Q: What does ML-r²SCAN give for the neutral point defect v_Pd in MgPdGa5 [P4/mmm, no. 123] (Pd-rich)?
A: The defect formation enthalpy ΔHf is 1.80 eV.

Q: What does ML-r²SCAN give for the neutral point defect v_Zr in CsIr2Zr6 [Fd-3m, no. 227] (Zr-rich)?
A: The defect formation enthalpy ΔHf is 1.68 eV.